Approximate values from a learned model (not first-principles results):

When AgAuBr2Cl2 (C2/c) is calculated with ML-r2SCAN+rVV10, the estimated band gap is 0.81 eV.
When amorphous Sn75In14Bi11 oxide is calculated with ML-r2SCAN+rVV10 (remark: a learned potential made the glass), the density is 6.83 g/cm³.
We ran ML-r2SCAN on W7Fe2Cr5Ta4 (Immm, #71) and found that its plasma frequency is 3.43 eV.
When melt-quenched amorphous B-N-Si (35 at.% N and 11 at.% Si, balance B, 2.648 g/cm3) is calculated with ML-r2SCAN+rVV10 (remark: a learned potential made the glass), the formation energy is -0.52 eV/atom.
We ran ML-r2SCAN on a (111) slab of Pt7Y4As6 (Im-3m, #229) and found that its adsorption energy of H by r2SCAN is -0.39 eV.
When zinc metasilicate (R-3, #148) is calculated with ML-r2SCAN, the mean lattice thermal conductivity with one isotope of each element at 300 K by the Boltzmann equation in r2SCAN is 12.4 W/(m K).
When melt-quenched amorphous zirconium aluminum oxynitride (Al/(Zr+Al) = 0.43, N/(N+O) = 0.14) is calculated with ML-r2SCAN with HSE06's shift (remark: a learned potential made the glass; this method failed a lab check), the estimated Tauc gap is 4.13 eV.
When Mn3Si2Te6 (P-31c) is calculated with ML-r2SCAN+rVV10, the bulk modulus is 40.9 GPa.
We ran ML-r2SCAN on RhY2 (I4/mmm, #139) and found that its shear modulus is 26.9 GPa.
When AgLi2C12 (P4/nmm, #129) is calculated with ML-r2SCAN+rVV10, the bulk modulus is 137 GPa.
When MgCO3(10−14) covered by Pd(001) is calculated with ML-r2SCAN+rVV10 with HSE06 band edges, the electron barrier is 3.13 eV.
We ran ML-r2SCAN on Pt4Y3Ge13 (Cc, #9) and found that its shear modulus is 50 GPa.
We ran an ML model of the study of adsorption in HSE06+D4 (starting from r2SCAN's structures) on the (001) surface of ZrTa2N (P4/nmm) and found that its adsorption energy of O by HSE06+D4 is -0.04 eV.
We ran ML-PBEsol on Ag3IrY4 (P4/mmm, #123) and found that its shear modulus is 31.1 GPa.
When TlPd6Ni (P4/mmm, #123) is calculated with ML-r2SCAN, the shear modulus is 41.2 GPa.
When Pt9Mo (P4/m, #83) is calculated with ML-r2SCAN, the formation energy is -0.14 eV/atom.
When a (211) slab of Ir5RhMg2B2 (P4/mbm, #127) is calculated with ML-r2SCAN, the work function is 4.73 eV.
When the (100) surface of Sr4Mg3Si (P4/mmm) is calculated with ML-r2SCAN, the surface energy is 0.60 J/m2.
We ran ML-r2SCAN with HSE06's shift on amorphous Ge28Si29Te43 (remark: a learned potential made the glass; this method failed a lab check) and found that its estimated Tauc gap is 0.70 eV.
We ran ML-r2SCAN on CsGeON (Pca21) and found that its shear modulus is 30.5 GPa.
We ran ML-r2SCAN on Ni4SiP (P-3m1, #164) and found that its estimated band gap is 0.00 eV.
When melt-quenched amorphous silicon yttrium magnesium oxynitride (Y/(Si+Y+Mg) = 0.24, Mg/(Si+Y+Mg) = 0.18, N/(N+O) = 0.12) is calculated with ML-r2SCAN (remark: a learned potential made the glass), the formation energy is -2.90 eV/atom.
When Mo3Os deposited on 3C-SiC(001) is calculated with ML-r2SCAN with HSE06 band edges (remark: this method failed a lab check), the electron barrier is 0.54 eV.
We ran an ML model of a learned potential on melt-quenched amorphous Ge0.06As0.3Te0.09Se0.55 and found that its density is 4.34 g/cm³.